Output of a DFT surrogate for possibly hypothetical materials (not first-principles results):

| formula | method | remark | hole barrier from the first layer into the second [eV] |
|---|---|---|---|
| In0.25Ga0.75Sb/InP on InP(001) | ML-HSE06 with spin–orbit coupling | this method failed a lab check | 1.37 |